Machine-learning estimates, not calculations

I4/mcm Hf₂Si (001)/F4̄3m TbNiSb (110) junction by ML-estimated r2SCAN+rVV10 (remark: this method failed a lab check: work of separation) -> work of separation (WoS) 3.01 J m-2
P-3m1 ZrTe2(0001) on Fm-3m Cs2PtCl6(110) by ML-estimated r2SCAN+rVV10 (remark: this method failed a lab check: work of separation) -> work of separation (WoS) 0.17 J m-2